At the ML-r2SCAN+rVV10 level, the GeBi2I4 bilayer (remark: this method failed a lab check) shows a W_sep of 0.211 J/m^2.